Estimates, from a fitted model

For each compound: ML-estimated hardness [gigapascals]; ML-estimated heat conductivity [W m⁻¹ K⁻¹]; ML-estimated Debye temperature [K]
Fe3Ir2 4.05, 33, 344
CrNi2S4 [#12] 3.86, 2.6, 351
Ti0.9Pt1.1 5.6, 6.7, 253
MnCu7 [#225] 3.20, 76, 331
Li1.5Ag0.5Se 1.31, 1.8, 268
HoAl3C3 [#194] 12.1, 10, 672
Re0.1Pt0.9 1.52, 33, 242
Pb0.96Fe0.07Nb1.93Ti0.04Ta0.01O6 4.51, 1.5, 360